Surrogate-model predictions

compound & functional & remark & work of separation [J/m²] \\
\hline
CoGe(100) covered by Ti$_5$Te$_4$(100) & ML-r²SCAN+rVV10 & - & 1.23 \\
hexagonal GaN(10$\bar{1}$0) covered by CuCl(100) & ML-r²SCAN+rVV10 & - & 0.92 \\
YGe$_3$(021) covered by PdHg(101) & ML-r²SCAN+rVV10 & - & 2.09 \\
In$_4$Se$_3$(010) covered by SnF$_4$(001) & ML-r²SCAN+rVV10 & - & 0.26 \\
I-42d ZnSnAs2(100) on Pm-3m RbMnF3(100) & ML-r²SCAN+rVV10 & - & 0.77 \\
ZnSe(110) covered by NbPd$_3$(101) & ML-r²SCAN+rVV10 & this method failed a lab check: work of separation & 1.88 \\
TiSe$_2$(0001) covered by A15 W(111) & ML-r²SCAN+rVV10 & - & 2.57 \\
Lu$_2$Si$_2$O$_7$(010) covered by CaO$_2$(001) & ML-r²SCAN+rVV10 & - & 0.99 \\
hexagonal MoTe$_2$(0001) covered by ScRh$_3$(111) & ML-r²SCAN+rVV10 & this method failed a lab check: work of separation & 1.59 \\
TaAs$_2$(20$\bar{1}$) covered by NdZn(111) & ML-r²SCAN+rVV10 & - & 2.5 \\
Pm-3n V3Ge(110) on P63/mmc Mg(0001) & ML-r²SCAN+rVV10 & - & 2.33 \\
HfRu(110) covered by Pt(110) & ML-r²SCAN+rVV10 & - & 5.14 \\